O2CS2 (2L) by ML-r2SCAN+rVV10 (remark: this method failed a lab check) -> work of separation 0.184 J/m²
tetragonal Bi2O2BrCl in No. 129 by ML-r2SCAN meta-GGA (remark: without LO-TO splitting) -> highest zone-center phonon 504 cm-1
In0.3125Ga0.6875As0.3125Sb0.6875/In0.875Ga0.125As0.0625P0.9375 heterojunction grown on In0.375Al0.625As(001) by ML-HSE06+SOC (remark: this method failed a lab check) -> hole barrier from the first layer into the second 1.16 eV
orthorhombic CsYZnO3 in No. 63, Y self-interstitial by ML-HSE06 hybrid DFT (remark: further charges may be stable) -> transition level above valence band (+1/0) 4.39 eV
triclinic C36H42O2(11-2) surface in No. 2, from the bulk band edges by ML-r2SCAN meta-GGA -> ionization potential 5.17 eV
orthorhombic NaCuZrSeS2 in No. 63, S self-interstitial by ML-DD-RSH-CAM (remark: further charges may be stable) -> transition level above valence band (0/-1) 1.27 eV
RbGdGeSe4 in P212121 by ML-r2SCAN+rVV10 -> electron effective mass 1.76 m_e
GaAs1−xSbx (x = 0.0625)/Ge heterojunction grown on InP(001) by ML-HSE06+SOC (remark: this method failed a lab check) -> hole barrier from the first layer into the second -0.43 eV
orthorhombic Mg5Zr2Sc4Ga in No. 42 by ML-r2SCAN meta-GGA -> formation energy -0.10 eV/atom
Fm-3m HoTe(100) on F-43m BAs(100) by ML-r2SCAN+rVV10 with HSE06 band edges (remark: this method failed a lab check; 4f levels left out) -> electron barrier 1.52 eV
hexagonal Tc7P3 in No. 186 by ML-r2SCAN, quasi-harmonic to first order -> mean linear thermal expansion at 300 K by r2SCAN 6.9 10⁻⁶/K
amorphous Si56Al26B18 oxide by ML-r2SCAN+rVV10 (remark: a learned potential made the glass) -> Young's modulus 65 GPa
monoclinic VO(TeO3) in No. 14 by ML-r2SCAN+U -> hole mass 5.9 m_e
In0.5625Al0.0625Ga0.375As/AlAs on InP(001) by ML-HSE06+SOC (remark: this method failed a lab check) -> electron barrier from the first layer into the second 0.59 eV
monoclinic LuAgW2O8 in No. 12 by ML-HSE06 hybrid DFT -> electronic permittivity 4.27
orthorhombic Ta6CN2(010) surface in No. 60 by ML-r2SCAN meta-GGA -> work function 3.81 eV